crystal, symmetry, case, theory, remark, transition level above valence band (+1/0) [eV]
In3CuP2Te2, P-4m2, Cu-site Ru, ML-r2SCAN+rVV10 with HSE06 band edges, further charges may be stable, 0.45
platinum tin selenide PtSnSe, Pca2_1, H interstitial defect, ML-r2SCAN with HSE06 band edges, further charges may be stable, 0.62
potassium erbium oxide KErO2, R-3m, K self-interstitial, ML-r2SCAN with HSE06 band edges, further charges may be stable; 4f levels left out, 5.58
Sr4SbAsTe, I4mm, As vacancy, ML-r2SCAN+rVV10 with HSE06 band edges, further charges may be stable, 1.59